Rough figures, taken from calculations and perturbed at random.

For a complex of the hydrogen interstitial and a tellurium atom occupying an arsenic lattice site in CuAu-type In0.5Ga0.5As (ordered alloy) (remark: the host may rearrange around Te_As–H_i(0)), the binding energy (positive if they attract) (between neutral defects) expected from approximate HSE06 hybrid DFT is about 0.1 eV.
Note on P migration by the vacancy mechanism in TiSi2 (Fddd, C54, on Si's site, paired with a vacancy of Si): migration barrier (along [1 0 0]) with approximate r2SCAN meta-GGA is 1.02 eV.
Estimated lowest energy found relative to the nearest pair (charge +4, 4.87 Å apart) for a complex of an oxygen monovacancy and a tungsten atom occupying a hafnium lattice site in monoclinic HfO2 (P21/c, No. 14) (approximate r2SCAN meta-GGA): 0.06 eV.
The conduction offset (film less substrate) for BaO(100) [Fm-3m] covered by BaSb2O6(10-12) [P-31m], according to approximate r2SCAN+rVV10 with HSE06 band edges, is -0.32 eV.
The approximate r2SCAN meta-GGA result for the vacancy formation energy of diffusion of rhodium-site magnesium via rhodium vacancies in Rh is about 1.54 eV.
The approximate HSE06 hybrid DFT number for the transition level above valence band (-1/-2) of a complex of an oxygen monovacancy and a scandium atom occupying a hafnium lattice site in ordered Hf0.5Zr0.5O2 (Pc, No. 7, ordered alloy) is about 4.8 eV.
The approximate HSE06 with spin–orbit coupling segregation energy from the bulk for the sulfur dopant replacing silicon at film site 5, next to 6 Ti and 2 Si atoms, in sample 6 of an amorphous Ti0.50Si0.50 contact to silicon is about -2.09 eV.
The approximate r2SCAN meta-GGA value of the free energy of segregation to grain boundaries for Te in Pt at 450 K is about -0.99 eV.
For As for Si in plane 3 (site 1, with 4 Si as neighbours) at a contact of amorphous Ti0.33Si0.67 on Si, sample 4, we find the approximate r2SCAN (Ansatz, unrelaxed) shift of the electron barrier to be about -0.75 eV.
For interstitial Li at the GaP/Si(001) interface (1.69 x 10^14 cm^-2), approximate HSE06 hybrid DFT gives the energy relative to the main interface site (as an interstitial, in the interior of Si) as about -0.04 eV.
Applied to a Σ27(115) grain boundary in Rh with H in hole 1 and F in hole 2 and F for its roomy atom, approximate r2SCAN meta-GGA gives the segregation energy per defect as -1.97 eV.
The approximate HSE06 hybrid DFT result for the binding energy (positive if they attract) (between neutral defects) of P on Si's site next to Sb on Si's site in diamond cubic Si (Fd-3m) is 0.28 eV.
The table lists the approximate r2SCAN meta-GGA migration barrier (within the (0 0 1) plane) for K migration by the interstitial mechanism in Al2O3 (R-3c, corundum, charge +1) as about 2.5 eV.
According to approximate HSE06 hybrid DFT, the binding energy (positive if they attract) (between neutral defects) for a complex of the copper interstitial and a hafnium atom occupying a silicon lattice site in alpha-quartz SiO2 equals about 1.0 eV.
Turning to Mo0.75W0.25Se2 on MoTeSe (remark: this method failed a lab check: barrier for holes), the approximate r2SCAN+rVV10 with HSE06 band edges hole barrier from the lower sheet into the upper amounts to about -0.47 eV.
Approximate r2SCAN meta-GGA | a complex of a gallium atom occupying an indium lattice site and a fluorine atom occupying an oxygen lattice site in c-In2O3 | lowest energy found relative to the nearest pair (charge +1, 4.34 Å apart) | 0.1 eV
